Calculated results with some random noise added

* monoclinic HfO2 in P21/c, C on O's site next to interstitial Cu: approximate HSE06 (remark: C_O–Cu_i(+5) may not be converged; the host may rearrange around C_O–Cu_i(+4); a level of C_O–Cu_i may be missing) Ec − ε(5+/4+) 3 eV
* beta-Si3N4 in P63/m, Al on Si's site next to C on Si's site: approximate HSE06 E_bind (energy released on pairing) for Al_Si⁰ + C_Si⁰ → (Al_Si–C_Si)⁰ 0.84 eV
* hafnium silicate (HfSiO₄) in I4₁/amd, boron diffusing interstitially, zircon-type, -1 charge state: approximate HSE06 migration barrier Em in the [0 1 0] direction 1.02 eV
* zinc sulfide (ZnS) in F4̄3m, migration of the Al_Zn–V_Zn pair, zinc-blende, -1 charge state: approximate r²SCAN 3D migration barrier 1.38 eV
* α-quartz silica, (V_Si + Liᵢ) complex: approximate HSE06 (remark: the atom fills the vacancy; v_Si–Li_i(-3) may not be converged; v_Si(-4) may not be converged; the host may rearrange around Li_i(-1)) E_bind (energy released on pairing) for Fermi level at the conduction band minimum 3.82 eV
* silicon carbide (SiC) in P6₃mc, lithium diffusing interstitially, 4H, +1 charge state: approximate r²SCAN E_mig within the (0 0 1) plane 1.85 eV
* cadmium telluride (CdTe), (Ga_Cd + V_Te) complex: approximate HSE06 E_bind (energy released on pairing) for Fermi level at the valence band maximum -0.86 eV
* gallium arsenide (GaAs), (B_Ga + Se_As) complex: approximate HSE06 E_bind (energy released on pairing) for B_Ga⁰ + Se_As¹⁺ → (B_Ga–Se_As)¹⁺ 0.18 eV
* monoclinic ZrO2 in P21/c, Nb on Zr's site next to Si on Zr's site: approximate HSE06 (remark: some electrons of Nb_Zr–Si_Zr(-2) may be the host's own) ε(1-/2-) − Ev 4.62 eV
* bixbyite In2O3 in Ia-3, C on O's site next to Ti on In's site: approximate HSE06 E_bind (energy released on pairing) for C_O²⁺ + Ti_In¹⁺ + 2 e⁻ → (C_O–Ti_In)¹⁺ 1.18 eV
* aluminum nitride (AlN), (C_N + V_N) complex: approximate HSE06 E_bind (energy released on pairing) for C_N⁰ + V_N²⁺ → (C_N–V_N)²⁺ 1.33 eV
* monoclinic gallium oxide, (Li_Ga + Li_Ga) complex: approximate HSE06 ε(0/1-) − Ev 2.72 eV
* rutile SnO2 in P42/mnm, vacancy of O next to interstitial H: approximate HSE06 (remark: the atom fills the vacancy) E_bind (energy released on pairing) for neutral pair from neutral constituents 0.63 eV
* gallium antimonide (GaSb), migration of the Zn_Ga–V_Ga pair, -4 charge state: approximate HSE06 (remark: The guest and the vacancy have formal charges of one sign, so they may repel, and be kept together only by the definition) 3D migration barrier 1.86 eV
* α-alumina in R3̄c, Zr_Al: approximate HSE06 ε(0/1-) − Ev 7.58 eV
* 2H-tungsten disulfide in P6₃/mmc, (C_S + Ta_W) complex: approximate HSE06 E_bind (energy released on pairing) for neutral pair from neutral constituents -0.22 eV
* rhombohedral LaAlO3 in R-3c, N on O's site next to Si on Al's site: approximate HSE06 ε(1+/0) − Ev 1.51 eV
* indium phosphide (InP), (Be_In + V_P) complex: approximate HSE06 E_bind (energy released on pairing) for Be_In¹⁻ + V_P¹⁺ → (Be_In–V_P)⁰ 0.75 eV
* ordered Hf₀.₅Zr₀.₅O₂ in Pc, (Al_Zr + Si_Hf) complex, chemically ordered alloy: approximate HSE06 (remark: some electrons of Al_Zr–Si_Hf(-2) may be the host's own; some electrons of Al_Zr–Si_Hf(-3) may be the host's own) ε(2-/3-) − Ev 5.06 eV
* aluminum arsenide (AlAs), (O_As + Te_As) complex: approximate HSE06 (remark: the host may rearrange around O_As–Te_As(0)) Ec − ε(2+/0) 1.54 eV
* h-boron nitride in P6₃/mmc, (Si_B + Hᵢ) complex: approximate HSE06 Ec − ε(2+/0) 4.51 eV
* gold (Au), migration of the Ta_Au–V_Au pair: approximate r²SCAN 3D migration barrier 1.36 eV
* zinc oxide (ZnO), (Mg_Zn + S_O) complex: approximate HSE06 ε(2+/0) − Ev 0.33 eV
* gallium nitride (GaN), (Al_Ga + Nᵢ) complex: approximate HSE06 E_bind (energy released on pairing) for Al_Ga⁰ + Nᵢ¹⁻ → (Al_Ga–Nᵢ)¹⁻ 0.55 eV